Estimated by a model fitted to DFT

Calculations on the complex formed by Mo on the Hf site and Sn on the Hf site in monoclinic HfO2 (P2_1/c, No. 14) with estimated HSE06 yield a pairing energy (positive if bound) for Mo_Hf^-1 + Sn_Hf^-2 ⇌ (Mo_Hf-Sn_Hf)^-3 of -0.33 eV.

Calculations on the complex formed by Ga on the Be site and Li on the Be site in wurtzite BeO (P6_3mc, No. 186) with ML-HSE06 yield a pairing energy (positive if bound) for Ga_Be^+1 + Li_Be^-1 ⇌ (Ga_Be-Li_Be)^0 of 0.62 eV.

Calculations on interstitial In (In_i) diffusion in ZnSe (+3 charge state) with estimated r²SCAN yield a migration barrier of 1.29 eV.

Calculations on Be on Zr's site next to Na on Zr's site in monoclinic ZrO2 (P21/c) with ML-HSE06 yield a pairing energy (positive if bound) for Be_Zr^+1 + Na_Zr^-1 ⇌ (Be_Zr-Na_Zr)^0 of 1.68 eV.